We used a machine-learned model to estimate what the named method would give for every value below; these are not calculations or measurements. Some random noise has been added.

The value we adopt for the ML-HSE06 hybrid DFT interstitial trapping energy (energy before capture minus energy after, neutral charge states throughout) of interstitial S added to the Si2V complex in diamond-cubic Ge (Fd-3m) is 3.3 eV.
If ML-HSE06 hybrid DFT is used for the titanium–silicon complex (Ti(i)–Si(Ge)) in diamond-cubic Ge, the resulting binding energy Eb (neutral defects, isolated defects minus complex) is about 0.45 eV.
Property: binding energy (positive if they attract) (between neutral defects); system: Ti on a lattice site paired with In on a lattice site in diamond cubic Si (Fd-3m); ML-HSE06 hybrid DFT value: about -0.1 eV.
For the vacancy-centred S2V cluster in diamond-cubic Ge (Fd-3m) with a single Fe interstitial attached (remark: all defects neutral), the ML-HSE06 hybrid DFT incremental interstitial binding energy is 2.8 eV.
As for Ru on Si's site next to interstitial Nb in diamond cubic Si (Fd-3m), the Eb for neutral defects (positive = bound) with ML-HSE06 hybrid DFT comes out at 1.77 eV.
At the ML-HSE06 hybrid DFT level, the association energy for neutral pair from neutral constituents (energy cost of separating the pair) for the H-Be pair (H(Si)–Be(Si)) in silicon-I is 1.8 eV.
Density functional theory with ML-HSE06 hybrid DFT puts the binding energy of the complex (neutral pair from neutral constituents, positive means attraction) for an indium substitutional on silicon complexed with a ruthenium substitutional on germanium in zinc blende Si0.5Ge0.5 (F-43m, #216, chemically ordered alloy) at 0.2 eV.
Q: What is the ML-HSE06 hybrid DFT Eb (neutral pair from neutral constituents, isolated defects minus complex) for Pt_{i}-Zn_{Ge} in Ge? A: 1.1 eV.
This section concerns the complex formed by Re replacing Si and Sc replacing Ge in zinc blende SiGe (long-range-ordered alloy), whose binding energy (isolated defects minus complex) for neutral defects in ML-HSE06 hybrid DFT is 2.1 eV.
Modelling the defect in silicon-I made by adding the Na_i defect to a complex of one vacancy and two As on adjoining lattice sites with ML-HSE06 hybrid DFT, one finds that the interstitial trapping energy (energy before capture minus energy after, neutral charge states throughout) is 2.36 eV.
As for a nearest-neighbor W_i–Zn_Ge pair in zinc-blende Si0.5Ge0.5 (ordered arrangement of the alloy atoms), the binding energy E_b (neutral defects, isolated defects minus complex) with ML-HSE06 hybrid DFT comes out at 1.79 eV.
The predicted association energy (neutral pair from neutral constituents, positive = bound) for a Cd substitutional on Si neighboring a Na interstitial (Cd$_\text{Si}$–Na$_\text{i}$) in zinc-blende Si$_{0.5}$Ge$_{0.5}$ (an ordered alloy), using ML-HSE06 hybrid DFT, is 1.80 eV.
In ML-HSE06 hybrid DFT, the association energy (neutral pair from neutral constituents, positive means attraction) associated with Cl on Ge's site next to Si on Ge's site in diamond-cubic Ge (Fd-3m) is 0.4 eV.
